Machine-learning estimates, not calculations

surrogate HSE06 gives a complex of carbon substituting for hafnium and silicon on the hafnium site in monoclinic HfO2 (P21/c) a binding energy (positive if they attract) (C_Hf(0) + Si_Hf(0) → C_Hf–Si_Hf(0)) of 1.17 eV.
estimated HSE06 predicts that a Hf atom occupying a Ga site paired with Hf substituting for Ga in wurtzite GaN has a binding energy evaluated at mid-gap of -0.37 eV.
surrogate HSE06 gives an extra Mn atom between lattice sites adjacent to K at an interstitial site in α-Al2O3 a complex binding energy for total charge 0 of 1.07 eV.
ML-predicted HSE06 gives the 1NN complex of Al on the Hf sublattice with an extra Mn atom between lattice sites in HfZrO4 (Pc) (an ordered alloy) a binding energy (positive if they attract) (between neutral defects) of 3.59 eV.
surrogate HSE06 predicts that one Hf atom in place of a host In atom adjacent to a vacancy on the In sublattice in bixbyite In2O3 has a complex binding energy, Hf_In(+1) + v_In(-3) → Hf_In–v_In(-2) of 1.51 eV.
ML-estimated HSE06 gives the H_i-Zn_i pair in zincite (ZnO) a binding energy for all-neutral constituents of -0.23 eV.
ML-estimated HSE06 predicts that a P_Si substitution paired with a K_i interstitial in α-quartz SiO2 has a binding energy (positive if they attract) (P_Si(-1) + K_i(+1) → P_Si–K_i(0)) of 2.17 eV.
surrogate HSE predicts that a complex of interstitial vanadium and substitutional titanium in C (Fd-3m) has a binding energy (positive if they attract) (Ti_C(0) + vanadium_i(+2) → Ti_C–vanadium_i(+2)) of 1.18 eV.
ML-predicted HSE06 gives the nearest-neighbour pair of Al substituting for N and interstitial Ni in wurtzite AlN (P63mc) a binding energy (positive if they attract) (between neutral defects) of 1.48 eV.
ML-predicted HSE06 gives a Co_i interstitial paired with a Ni atom at an interstitial site in silicon a E_B (neutral) of 0.18 eV.
ML-HSE06 gives Si in place of one Ga atom beside Cl substituting for As in zinc-blende GaAs (F-43m) a pair binding energy (Cl_As(+2) + Si_Ga(+1) → Cl_As–Si_Ga(+3)) of -0.8 eV.
estimated HSE06 gives a vacancy on the C sublattice next to Bi at a site normally held by C in 4H-SiC (P63mc) a fixed-charge binding energy for Bi_C(-1) + v_C(0) → Bi_C–v_C(-1) of 3.22 eV.
ML-predicted HSE06 predicts that Zr on the Si sublattice immediately neighbouring the Y-on-Si substitution in β-Si3N4 has a fixed-charge binding energy for Y_Si(+1) + Zr_Si(0) → Y_Si–Zr_Si(+1) of 0.4 eV.
ML-HSE06 predicts that La on Ga's site next to interstitial O in crystalline InGaZnO4, with Ga and Zn ordered in rows has a complex binding energy, La_Ga(0) + O_i(0) → La_Ga–O_i(0) of 0.27 eV.
ML-estimated HSE06 gives the 1NN complex of Mo at a site normally held by Ga with Nb at a site normally held by Ga in CuAu-I ordered InGaAs2 (P-4m2) (an ordered alloy) an equilibrium binding energy at mid-gap of 0.05 eV.
ML-estimated HSE06 predicts that one O atom in place of a host S atom as a nearest neighbour of B at a site normally held by W in 2H-WS2 has a complex binding energy, B_W(-1) + O_S(0) → B_W–O_S(-1) of 0.11 eV.
ML-estimated HSE predicts that interstitial vanadium (V, which isn't a vacancy) next to interstitial vanadium (V, which isn't a vacancy) in hexagonal La2O3 (P-3m1) has a binding energy (positive if they attract) (vanadium_i(+2) + vanadium_i(+2) → vanadium_i–vanadium_i(+4)) of -0.01 eV.
ML-predicted HSE06 predicts that the Cl_O-Mn_i complex in alpha-quartz GeO2 has a binding energy for E_F pinned at the host's own trapped hole's level of -1.49 eV.
ML-estimated HSE06 gives the complex formed by an interstitial vanadium atom and a substitutional B impurity at the Si site in zinc blende SiGe (an ordered alloy) a binding energy for Fermi energy at the conduction band edge (positive if bound) of 0.36 eV.